Estimated by a model fitted to DFT

Formula & Theory & Remark & Work of separation [J/m²] \\
\hline
Fm-3m Au(110) on Imma BaAg2(011) & surrogate r²SCAN+rVV10 & - & 1.93 \\
cubic LaRu2(111)/α-Al(110) interface & surrogate r²SCAN+rVV10 & - & 3.1 \\
TaN(10-10) (P-6m2)/hexagonal Zr3Al3C5(0001) interface & surrogate r²SCAN+rVV10 & - & 3.07 \\
cubic HoTe(100)/cubic SrTiO3(110) interface & surrogate r²SCAN+rVV10 & this method failed a lab check: work of separation & 1.08 \\
orthorhombic ScSi(111)/orthorhombic Ti6Ge5(010) interface & surrogate r²SCAN+rVV10 & - & 2.4 \\
cubic BAs(110)/monoclinic TiS3(001) interface & surrogate r²SCAN+rVV10 & - & 1.12 \\
Fm-3m Cu(110) on P-3m1 La2O3(0001) & surrogate r²SCAN+rVV10 & this method failed a lab check: work of separation & 1.25 \\
film of Pd(001) on N-ended Ti3AlN(001) (antiperovskite structure) & surrogate r²SCAN+rVV10 & this method has passed no lab check, and failed one on pairs that react & 4.08 \\
cubic PdCu3(111)/hexagonal Sr(10-11) interface & surrogate r²SCAN+rVV10 & - & 2.21 \\
P4/mmm CuAu(110) on Cmcm Zr3AlN(021) & surrogate r²SCAN+rVV10 & - & 3.71 \\
hexagonal ZnO(10-10)/tetragonal ZnF2(110) interface & surrogate r²SCAN+rVV10 & - & 0.92 \\
tetragonal Sm2O2Te(103)/orthorhombic CaCl2(110) interface & surrogate r²SCAN+rVV10 & - & 0.73 \\
trigonal TiTe2(0001)/tetragonal KrF2(101) interface & surrogate r²SCAN+rVV10 & this method failed a lab check: work of separation & 0.42 \\
R-3m NaTmS2(10-14) on R-3 BiI3(01-12) & surrogate r²SCAN+rVV10 & - & 0.41 \\
tetragonal TaO2(101)/tetragonal NbP(101) interface & surrogate r²SCAN+rVV10 & - & 1.91 \\
P63/mmc LaSeF(0001) on P-3m1 CaZn2As2(0001) & surrogate r²SCAN+rVV10 & - & 0.6 \\
rhombohedral PtTe(0001)/tetragonal Sr4As2O(001) interface & surrogate r²SCAN+rVV10 & this method failed a lab check: work of separation & 0.75 \\
fcc Pd(111)/rhombohedral Ga2O3(01-12) interface & surrogate r²SCAN+rVV10 & this method failed a lab check: work of separation & 1.77 \\
Fm-3m Al(100) on I-4 ZnIn2Se4(001) & surrogate r²SCAN+rVV10 & this method failed a lab check: work of separation & 0.99 \\
fcc Pt(110)/tetragonal SrS2(112) interface & surrogate r²SCAN+rVV10 & this method failed a lab check: work of separation & 2.04 \\
bcc Mo(110)/tetragonal Ca2ZnN2(110) interface & surrogate r²SCAN+rVV10 & this method failed a lab check: work of separation & 2.81 \\
antiperovskite Ti3AlC(111)/cubic LaPd3(111) interface & surrogate r²SCAN+rVV10 & - & 3.33 \\
body-centered tetragonal In(001)/orthorhombic As2SO6(001) interface & surrogate r²SCAN+rVV10 & this method failed a lab check: work of separation & 0.32 \\
tetragonal Ta4N5(001)/tetragonal KAlF4(001) interface & surrogate r²SCAN+rVV10 & this method failed a lab check: work of separation & 0.44 \\
tetragonal SrGa4(112)/NaCl-type NdS(100) interface & surrogate r²SCAN+rVV10 & - & 1.06 \\
Fm-3m TiC(100) on Pnma CoB(001) & surrogate r²SCAN+rVV10 & - & 3.43 \\
film of CuAu(101) on LiNbO3(11−20) (lithium niobate structure) & surrogate r²SCAN+rVV10 & this method failed a lab check: a work of adhesion's change between two substrates & 1.05 \\
orthorhombic Ir3Si4(100)/δ-Ni2Si(101) interface & surrogate r²SCAN+rVV10 & - & 3.54 \\
β′-TaRu(101)/rhombohedral CdCN2(01-12) interface & surrogate r²SCAN+rVV10 & this method failed a lab check: work of separation & 2.21 \\
rutile RuO2(100)/rhombohedral Ni3Se2(10-11) interface & surrogate r²SCAN+rVV10 & - & 1.07 \\
Pnnm CrB4(001) on P63/mmc MoTe2(0001) & surrogate r²SCAN+rVV10 & this method failed a lab check: work of separation & 0.91 \\
cubic LaSn3(111)/rhombohedral B6P(01-12) interface & surrogate r²SCAN+rVV10 & this method failed a lab check: work of separation & 2.01 \\